ML estimates for known or invented materials

- Sr2MgCo2H6O10 [P1]: ML-HSE06, on the structure from r²SCAN+U ε∞ 3.3
- C9H8N2S5 [P-1]: ML-r²SCAN and r²SCAN+rVV10 ε∞ 3.9
- LiLa2PO6 [Pccn]: ML-r2SCAN ε∞ 3.7
- SrGe3S4 [Pm]: ML-r²SCAN and r²SCAN+rVV10 ε∞ 10
- Mn2WO5 [C2/m]: ML-r²SCAN+U ε∞ 3.7
- Li3Nd5Nb2Cu6O20 [C2]: ML-r²SCAN+U ε∞ 5.2
- BaMgCr(PO4)2 [P-1]: ML-r²SCAN+U and HSE06 ε∞ 2.8
- CaSrCrN4 [Amm2]: ML-HSE06 ε∞ 6.8